Machine-learning estimates, not calculations

The (V_{Sc} + Clᵢ) complex in C-type scandium oxide was studied in estimated HSE (remark: shallow levels aren't counted), where its (-/2-) thermodynamic transition level above the valence band edge equals 1.92 eV.

The (In_{Hf} + V_{Hf}) complex in monoclinic hafnium oxide [No. 14] was studied in ML-estimated HSE (remark: shallow levels aren't counted), where its (+/0) thermodynamic transition level above the valence band edge equals 0.66 eV.

Within estimated HSE, a vacancy of Ga next to a vacancy of Ga in wurtzite GaN [P63mc] (remark: shallow levels aren't counted) is found to have a (+/0) thermodynamic transition level above the valence band edge of 0.5 eV.

Within surrogate HSE, C on O's site next to Sc on Si's site in α-quartz SiO2 [P3221] (remark: shallow levels aren't counted) is found to have a (+/0) thermodynamic transition level above the valence band edge of 3.92 eV.

The (Cu_{La} + Sn_{Al}) complex in rhombohedral lanthanum aluminate [No. 167] was studied in ML-HSE (remark: shallow levels aren't counted), where its (+/0) thermodynamic transition level above the valence band edge equals 0.81 eV.

Within ML-predicted HSE, the (Ta_{Ti} + Zn_{Ti}) complex in rutile titanium dioxide (remark: shallow levels aren't counted) is found to have a (2+/+) thermodynamic transition level above the valence band edge of 0.17 eV.

The (P_{Hf} + Ta_{Hf}) complex in monoclinic ordered Hf₀.₅Zr₀.₅O₂ [No. 7] (ordered arrangement of the alloy atoms) was studied in estimated HSE (remark: shallow levels aren't counted), where its (4-/6-) thermodynamic transition level above the valence band edge equals 5.48 eV.

Within ML-estimated HSE, O on Si's site next to W on Si's site in Si2N2O [Cmc21] (remark: shallow levels aren't counted) is found to have a (3+/2+) thermodynamic transition level above the valence band edge of 0.25 eV.

Within surrogate HSE, the (B_{Ca} + Si_{Ca}) complex in cubic calcium fluoride (CaF₂) [No. 225] (remark: shallow levels aren't counted) is found to have a (-/2-) thermodynamic transition level above the valence band edge of 8.74 eV.

The (Fe_{Be} + W_{Be}) complex in α-beryllium oxide was studied in ML-HSE (remark: shallow levels aren't counted), where its (2+/+) thermodynamic transition level above the valence band edge equals 4.47 eV.

The (Cu_{Ga} + Hf_{Ga}) complex in zinc-blende gallium arsenide [No. 216] was studied in ML-estimated HSE (remark: shallow levels aren't counted), where its (0/-) thermodynamic transition level above the valence band edge equals 0.23 eV.

Within estimated HSE, the (Zn_{Ga} + Nᵢ) complex in beta-gallium oxide (remark: shallow levels aren't counted) is found to have a (-/2-) thermodynamic transition level above the valence band edge of 3.38 eV.

Within ML-predicted HSE, the (Hf_{Zr} + Sn_{Zr}) complex in m-zirconia (remark: shallow levels aren't counted) is found to have a (0/2-) thermodynamic transition level above the valence band edge of 4.18 eV.

A complex of Sn-site Re and Na at an interstitial site in alpha-SnO was studied in ML-HSE (remark: shallow levels aren't counted), where its (3+/2+) thermodynamic transition level above the valence band edge equals 0.08 eV.

B on C's site next to interstitial N in C [Fd-3m] was studied in estimated HSE (remark: shallow levels aren't counted), where its (0/-) thermodynamic transition level above the valence band edge equals 3.06 eV.

The (Mn_{Al} + Ta_{Al}) complex in wurtzite aluminum nitride [No. 186] was studied in ML-predicted HSE (remark: shallow levels aren't counted), where its (-/2-) thermodynamic transition level above the valence band edge equals 5.55 eV.